Estimates for ideal, clean interfaces

Compound; Theory; Remark; Work of separation [J/m^2]
monoclinic Cu2GeS3 (010) on top of rhombohedral LaAlO3 (11-20); surrogate r2SCAN+rVV10; -; 1.16
C15 ScNi2 (110) on top of cubic MgPd (110); surrogate r2SCAN+rVV10; -; 3.02
bcc W (110) on top of orthorhombic Sr2Ge (001); surrogate r2SCAN+rVV10; this method failed a lab check: work of separation; 2.05
Fm-3m Pd(100) on C2/c NdB3O6(10-1); surrogate r2SCAN+rVV10; this method failed a lab check: work of separation; 0.89
Fm-3m NbN(100) on Cmcm BaZnOS(010); surrogate r2SCAN+rVV10; this method failed a lab check: work of separation; 0.69
tetragonal Zr2Ni (110) on top of cubic ScPt (111); surrogate r2SCAN+rVV10; -; 3.37
cubic ScPt3 (110) on top of cubic MgAl2O4 (110); surrogate r2SCAN+rVV10; this method failed a lab check: work of separation; 1.8
Ca (001) in contact with MoN-terminated MoN (11−20); surrogate r2SCAN+rVV10; this method has passed no lab check, and failed one on pairs that react; 2.14
orthorhombic Pd3Te2 (010) on top of cubic ZnS (110); surrogate r2SCAN+rVV10; this method failed a lab check: work of separation; 0.66
Be (0001) in contact with NbB (111); surrogate r2SCAN+rVV10; this method has passed no lab check, and failed one on pairs that react; 3.67
bcc Nb (110) on top of cubic InP (100); surrogate r2SCAN+rVV10; this method failed a lab check: work of separation; 3.15
cubic ScSe (100) on top of cubic ZrIr3 (110); surrogate r2SCAN+rVV10; -; 3.55
cubic HfN (100) on top of hexagonal AuSn (0001); surrogate r2SCAN+rVV10; -; 2.02
cubic TiNiSn (110) on top of orthorhombic Si2CN4 (100); surrogate r2SCAN+rVV10; -; 1.69
hcp Er (10-11) on top of orthorhombic RbO (011); surrogate r2SCAN+rVV10; this method failed a lab check: work of separation; 0.59
P63/mmc CuS(0001) on I4/mcm Zr2Ni(101); surrogate r2SCAN+rVV10; -; 4.47